Machine-learning estimates, not calculations

lanthanum disilicate (001) with a manganese dioxide (101) overlayer was studied in surrogate r2SCAN+rVV10, where its work of separation equals 1.58 J/m².
Within surrogate r2SCAN+rVV10, aluminum nitride (11-20) with a bismuth ruthenate (100) overlayer (remark: this method failed a lab check: work of separation) is found to have a work of separation of 2.23 J/m².
Within surrogate r2SCAN+rVV10, lanthanum oxyorthosilicate (010) with a niobium gallium carbide (0001) overlayer (remark: this method failed a lab check: work of separation) is found to have a work of separation of 1.5 J/m².
CuAu3 (110) with a ScRh3 (100) overlayer was studied in surrogate r2SCAN+rVV10, where its work of separation equals 3.19 J/m².
Ce(001) on Si-ended CoSi(111) (FeSi structure) was studied in surrogate r2SCAN+rVV10 (remark: this method has passed no lab check, and failed one on pairs that react), where its work of separation equals 3.78 J/m².
Within surrogate r2SCAN+rVV10, P63/mmc Zn(10-10) on Pnma PbCl2(100) (remark: this method failed a lab check: work of separation) is found to have a work of separation of 0.28 J/m².
sodium chloride (100) with a Sc5Si3 (10-10) overlayer was studied in surrogate r2SCAN+rVV10 (remark: this method failed a lab check: work of separation), where its work of separation equals 0.57 J/m².
tantalum arsenide (001) with a trititanium aluminide (10-10) overlayer was studied in surrogate r2SCAN+rVV10, where its work of separation equals 4.61 J/m².